A fitted model's guesses for known or invented materials:

MnRaS3Sr [Pnma] | ML-r2SCAN+rVV10 | shear modulus: 27 GPa
AgBiCuF6 [C2/c] | ML-r²SCAN | predicted band gap: 1.1 eV
Ba3Rh4Bi4 [I-43m] | ML-r²SCAN | formation energy: -0.6 eV per atom
Ba9Ta3Ti4 [P-6m2] | ML-r²SCAN | bulk modulus: 18 GPa
Al2O6Ru [Pbcn] | ML-r2SCAN+U | static dielectric constant: 25
Ba2O4P [P21/c] | ML-r2SCAN+U | formation energy: -3.1 eV per atom
Y6IrSb2 [P-62m], neutral Sb vacancy, Sb-rich | ML-r²SCAN | formation energy: 4.2 eV
LiSe8Ta6 [P-3] | ML-r²SCAN | shear modulus: 60 GPa